Surrogate-model predictions

According to surrogate HSE06, a nearest-neighbor pair of tin on the gallium site and selenium substituting for nitrogen in wurtzite GaN (remark: shallow levels aren't counted) has a depth of the +2/+1 level below the CBM of 0.06 eV.
According to surrogate HSE06, Cu on Hf's site next to N on O's site in HfO2 [Pca21] (remark: shallow levels aren't counted) has a distance of the +3/+2 level below the conduction band of 4.83 eV.
At the ML-predicted HSE06 level, a complex of the P_La substitutional defect and interstitial Cr at nearest-neighbour separation in hexagonal La2O3 [P-3m1] (remark: shallow levels aren't counted) shows a transition level below conduction band (+2/0) of 1.72 eV.
At the ML-predicted HSE06 level, an interstitial Li atom paired with the H_i defect at nearest-neighbour distance in diamond (remark: shallow levels aren't counted) shows an energy of the +2/+1 transition below the conduction band bottom of 5.14 eV.
At the surrogate HSE06 level, Ga on Ge's site next to Ru on Ge's site in α-Ge (remark: shallow levels aren't counted) shows an energy of the +1/0 transition below the conduction band bottom of 0.19 eV.
At the surrogate HSE06 level, an extra, interstitial oxygen atom beside an aluminum vacancy in α-Al2O3 [R-3c] (remark: shallow levels aren't counted) shows a E_C − ε(-2/-3) of 5.15 eV.
According to estimated HSE06, Cr in place of one Si atom next to Si substituting for C in 4H-SiC (remark: shallow levels aren't counted) has a transition level below conduction band (0/-1) of 0.68 eV.
At the surrogate HSE06 level, one Na atom in an interstitial position immediately neighbouring Mn at an interstitial site in silicon (remark: shallow levels aren't counted) shows a +2/+1 level below the conduction band minimum of 0.49 eV.
At the ML-estimated HSE06 level, a vacancy of B next to interstitial Ni in h-BN (remark: shallow levels aren't counted) shows a E_C − ε(0/-1) of 3.44 eV.
According to surrogate HSE06, the Sr_Si-F_i pair in low quartz (SiO2) (remark: shallow levels aren't counted) has an energy of the -2/-3 transition below the conduction band bottom of 3.39 eV.
According to estimated HSE06, the Sr_Hf-Ti_Hf pair in HfSiO4 [I41/amd] (remark: shallow levels aren't counted) has a +1/0 transition level relative to the CBM (downward) of 6.93 eV.
At the ML-predicted HSE06 level, Cd on Hf's site next to Re on Hf's site in HfZrO4 [Pc] (an ordered alloy) (remark: shallow levels aren't counted) shows a -3/-4 transition level relative to the CBM (downward) of 0.47 eV.